{"compound": "Mn-Al-Zn-Cr compound Mn14Al5Zn8Cr5", "space_group": "P-4", "method": "ML-r²SCAN, quasi-harmonic to first order", "average linear CTE at room temperature (r2SCAN) [ppm/°C]": 16}